Estimates, from a fitted model

# ML-estimated highest Γ-point phonon frequency [wavenumbers]; ML-estimated total thermal conductivity [W/mK]; ML-estimated formation enthalpy [eV/atom]; ML-estimated volume per atom [Å³ per atom]; ML-estimated Young's modulus [GPa]
CrTeF5 is 610 1.29 -2.36 15.09 50
orthorhombic V2Ni3S8 (Cmce, no. 64) is 460 2.88 -0.71 17.29 71
Sr3Bi2TeSe9 is 220 0.457 -0.99 28.7 45
TaC0.9408O0.0392 is 630 46.2 -0.76 10.97 490
EuAgP2 is 320 1.97 -0.75 20.8 90
Zn0.92Cd0.08Sb is 200 2.45 -0.09 25.0 77
CuBiSb6P2 is 290 0.94 0.00 26.7 57
Cs3Rb3PrSb2Br15 is 200 0.242 -1.58 38.6 16
Ba2CuSe2O9 is 950 1.86 -1.78 15.82 59
ScNi2PO6 is 990 5.5 -2.44 10.38 200
InBi25O39 is 630 1.12 -1.25 16.45 76
Al3P2H14O15Br3 is 3600 1.54 -1.75 11.31 45
Co0.8544Ni0.0356Si2 is 400 38.2 -0.33 13.03 200
K2CuI4 is 170 0.64 -1.10 39.6 13
Cs4ScGe2F15 is 650 0.94 -3.21 18.76 28
Hg0.96Cd0.04S is 320 0.78 -0.28 24.4 37
LaB4Al3O12 is 1400 6.6 -3.19 9.28 200
Cs3S2O6Cl3 is 1200 0.76 -1.84 24.3 15
orthorhombic CaH3NO5 (Pbca, no. 61) is 3200 1.53 -1.28 10.31 35
YAsS4 is 450 2.43 -1.02 23.3 49
Eu2PdC2 is 970 3.82 -0.39 19.38 80
monoclinic YCoGa5O10 (P2_1/c, no. 14) is 750 3.27 -2.39 11.04 190
GaAs0.33Sb0.67 (F-43m) is 250 12.4 -0.27 26.4 90
PH4BrO4 is 3400 1.42 -1.38 12.11 28